Na2Ca2P4PdO15 in P4/nbm, No. 125 was studied in ML-DFT-r2SCAN, where its effective hole mass equals 5.8 mₑ.
SnBiF7 in P2_1/m, No. 11 was studied in ML-DFT-r2SCAN, where its effective hole mass equals 1.89 mₑ.
Within ML-DFT-r2SCAN, Sr14Al12RuRhO36 in R-3 is found to have an effective hole mass of 12.8 mₑ.
Within ML-r2SCAN+U, CoCd5(PO4)6 in P1, No. 1 is found to have an effective hole mass of 7.4 mₑ.
Within ML-r2SCAN+U, Tl2UI4F2 in P-1, No. 2 is found to have an effective hole mass of 4.4 mₑ.
Within ML-r2SCAN+U+rVV10, FeNi2O2Cl2 in C2/m, No. 12 is found to have an effective hole mass of 8.7 mₑ.
C5H8N4O2 in Pca21 was studied in ML-r2SCAN+rVV10, where its effective hole mass equals 8.9 mₑ.
Cs2B12H12 in Ama2 was studied in ML-DFT-r2SCAN, where its effective hole mass equals 8.6 mₑ.
Within ML-DFT-r2SCAN, RbSrSiO3(OH) in P2_1, No. 4 is found to have an effective hole mass of 6.8 mₑ.
RbKMnCl4 in P2_1/m, No. 11 was studied in ML-r2SCAN+U+rVV10, where its effective hole mass equals 3.22 mₑ.
C15H17N3O in P-1, No. 2 was studied in ML-r2SCAN+rVV10, where its effective hole mass equals 8.9 mₑ.
Within ML-r2SCAN+U, KMnBrF5 in R3, No. 146 is found to have an effective hole mass of 7.5 mₑ.
LaInSe3 in C2/m, No. 12 was studied in ML-r2SCAN+rVV10, where its effective hole mass equals 0.81 mₑ.
Within ML-r2SCAN+rVV10, Cs3RbBe3Au6S8 in P1, No. 1 is found to have an effective hole mass of 1.57 mₑ.
Within ML-r2SCAN+U, CuSn3B2SO12 in Cm, No. 8 is found to have an effective hole mass of 4.2 mₑ.
Within ML-r2SCAN+rVV10, Tl3La2ScS6 in C2/m, No. 12 is found to have an effective hole mass of 0.40 mₑ.